a LaLuO3/AgTaxNb1−xO3 (x = 0.5) heterostructure, pseudomorphic on KTaO3(001) was studied in an ML model of a dielectric-dependent hybrid+SOC (remark: this method failed a lab check), where its CBO (AgTa0.5Nb0.5O3 relative to LaLuO3) equals -3.63 eV.
Within ML-r2SCAN+rVV10, Mg3P2O8(011)/Si(110), lattice match 3 (remark: this method failed a lab check) is found to have a separation work of 0.66 J m-2.